Machine-learning estimates, not calculations

ML-estimated r²SCAN+rVV10 predicts that orthorhombic CaZrO3(001) deposited on sillenite Bi12GeO20(110) has a work of separation per unit area of 1 J m-2.